Machine-learning estimates, not calculations

We ran surrogate r2SCAN+rVV10 on PtSe2 (0001) deposited on Ir2Si (001) and found that its interface separation energy is 1.25 J/m².

We ran surrogate r2SCAN+rVV10 on LaPt2 (111) deposited on ScPd3 (111) and found that its interface separation energy is 3.26 J/m².

When Y2BiO2 (001) deposited on MgAl2Se4 (0001) is calculated with surrogate r2SCAN+rVV10 (remark: this method failed a lab check: work of separation), the interface separation energy is 0.89 J/m².

We ran surrogate r2SCAN+rVV10 on Ba4As2O (001) deposited on KBr (100) and found that its interface separation energy is 0.31 J/m².